Read every value below as a machine-learned estimate of what the stated method would give, not as a calculation or measurement. Some random noise has been added.

Property: interstitial binding energy (relative to the existing neutral cluster and a distant neutral interstitial, positive if bound); system: the B_i defect held at a monovacancy with one Be substituted in its first shell in silicon; ML-predicted HSE06 value: about 5.8 eV.
Next is interstitial H with Bi substituting for Ge as its nearest neighbour in Ge (Fd-3m), where ML-predicted HSE06 puts the binding energy (cost of moving the two defects far apart, all species neutral) at 0.5 eV.
The ML-predicted HSE06 prediction for the pair dissociation energy (energy needed to split the neutral pair into isolated neutral defects) of an extra Cr atom between lattice sites in the first coordination shell of one O atom in place of a host Ge atom in SiGe, ordered as zinc blende (the real alloy is random) is about 2.4 eV.
For interstitial Co held at a cluster of three S substituted next to a vacancy in Ge, the trap binding energy (last interstitial only, all species neutral, positive if trapped) expected from ML-predicted HSE06 is about 2.35 eV.
The entry for an interstitial B atom paired with a single Ca atom replacing Si at nearest-neighbour distance in silicon (remark: all defects neutral) records the ML-predicted HSE06 pair binding energy as about 3.42 eV.
Question: For an interstitial Co atom and a single B atom replacing Ge side by side in SiGe, ordered as zinc blende (the real alloy is random), what is the binding energy (cost of moving the two defects far apart, all species neutral) in ML-predicted HSE06? Answer: 1.3 eV.
Q: What is the ML-predicted HSE06 binding energy for Nb occupying one Si site as a nearest neighbour of Ca at a site normally held by Ge in SiGe, ordered as zinc blende (the real alloy is random) (remark: all defects neutral)? A: 3.2 eV.
